Learned estimates of DFT results (not calculations).

With ML-r2SCAN+rVV10, we obtain for amorphous Ta25.6Ga2.4Ge1.5O70.5 (remark: a learned potential made the glass) an energy of formation of -2.9 eV per atom.
With ML-r2SCAN+rVV10, we obtain for amorphous Ta23.5Si3.5Zr2.4O70.6 (remark: a learned potential made the glass) an energy of formation of -3.1 eV per atom.
Calculations on amorphous Ta15.5Ti7.3Ge5.8Nb1.8O69.6 with ML-r2SCAN+rVV10 (remark: a learned potential made the glass) yield an energy of formation of -2.8 eV per atom.
With ML-r2SCAN, we obtain for amorphous cobalt-boron-phosphorus (76 at.% Co, 14 at.% B and 10 at.% P) (remark: a learned potential made the glass) an energy of formation of 0.0 eV per atom.
With ML-r2SCAN, we obtain for amorphous nickel-molybdenum-boron (72 at.% Ni, 6 at.% Mo and 22 at.% B) (remark: a learned potential made the glass) an energy of formation of -0.1 eV per atom.
With ML-r2SCAN+rVV10, we obtain for amorphous Hf51Co21Al21P7 oxide (remark: a learned potential made the glass) an energy of formation of -3.2 eV per atom.
Calculations on amorphous W18.2Si14.3O35.8N31.7 with ML-r2SCAN+rVV10 (remark: a learned potential made the glass) yield an energy of formation of -1.7 eV per atom.
With ML-r2SCAN, we obtain for amorphous nickel-phosphorus-nitrogen (89 at.% Ni, 3 at.% P and 8 at.% N) (remark: a learned potential made the glass) an energy of formation of 0.1 eV per atom.